Machine-learning estimates, not calculations

hexagonal SrAg5(0001) on a tetragonal TiAl(110) substrate by ML-estimated r2SCAN+rVV10 → ideal work of separation 2.48 J m⁻²
rhombohedral Ni3S2(10-11) on a monoclinic Ag2SiS3(001) substrate by ML-estimated r2SCAN+rVV10 (remark: this method failed a lab check: work of separation) → ideal work of separation 0.59 J m⁻²
Pt(111) on HfC(001) (rock salt structure) by ML-estimated r2SCAN+rVV10 (remark: this method has passed no lab check, and failed one on pairs that react) → ideal work of separation 3.63 J m⁻²
trigonal Ag2F(01-11) on a tetragonal WSi2(001) substrate by ML-estimated r2SCAN+rVV10 → ideal work of separation 1.92 J m⁻²
P63/mmc Os(0001) on I4/m Zr5Te4(110) by ML-estimated r2SCAN+rVV10 → ideal work of separation 2.33 J m⁻²
tetragonal Zr3Te(101) on a bcc Li(110) substrate by ML-estimated r2SCAN+rVV10 → ideal work of separation 1.5 J m⁻²
cubic V3Ge(111) on a fcc Ag(111) substrate by ML-estimated r2SCAN+rVV10 → ideal work of separation 2.49 J m⁻²
Bi(0001) on ScN(001) by ML-estimated r2SCAN+rVV10 (remark: this method failed its lab check) → ideal work of separation 0.49 J m⁻²
fcc Al(100) on an orthorhombic BiInO3(100) substrate by ML-estimated r2SCAN+rVV10 (remark: this method failed a lab check: work of separation) → ideal work of separation 2.08 J m⁻²
trigonal ZrTe2(0001) on an antifluorite Na2O(111) substrate by ML-estimated r2SCAN+rVV10 (remark: this method failed a lab check: work of separation) → ideal work of separation 0.42 J m⁻²
c-BN(111)B on a rhombohedral B(10-11) substrate by ML-estimated r2SCAN+rVV10 → ideal work of separation 3.63 J m⁻²
I41/amd Mo2N(101) on Pm-3m HfRu(110) by ML-estimated r2SCAN+rVV10 → ideal work of separation 4.68 J m⁻²
cubic Mg3NF3(100) on a cubic KBr(100) substrate by ML-estimated r2SCAN+rVV10 → ideal work of separation 0.34 J m⁻²
Pmn21 WTe2(001) on Fm-3m KBr(110) by ML-estimated r2SCAN+rVV10 (remark: this method failed a lab check: work of separation) → ideal work of separation 0.22 J m⁻²
hexagonal ZrNi3(10-10) on an orthorhombic TiGe2(001) substrate by ML-estimated r2SCAN+rVV10 → ideal work of separation 4.22 J m⁻²
trigonal ZrSe2(0001) on a cubic ZnS(111)B substrate by ML-estimated r2SCAN+rVV10 → ideal work of separation 0.35 J m⁻²